| Crystal | Space group | System | Functional | Remark | Result |
|---|---|---|---|---|---|
| FeCo2N | C2221 | neutral vacant iron site, Fe-rich | ML-DFT (r2SCAN) | - | formation energy 0.94 eV |
| lanthanum oxyfluoride (LaOF) | R-3m | oxygen-site nitrogen | ML-DD-RSH-CAM | further charges may be stable | acceptor ionization energy (0/-1) 3.45 eV |
| Na2RuCl6(20-1) surface | C2/m | from the bulk band edges | ML-r2SCAN+rVV10 | - | ionization potential 6.70 eV |
| β-Al0.5In0.5GaO3/β-Al1.5Ga0.5O3 interface, (−201) orientation, at the in-plane lattice constant of β-Ga2O3 | - | - | an ML model of a dielectric-dependent hybrid + spin-orbit coupling | this method failed a lab check | valence band offset Ev(β-Al0.5In0.5GaO3) − Ev(β-Al1.5Ga0.5O3) 0.77 eV |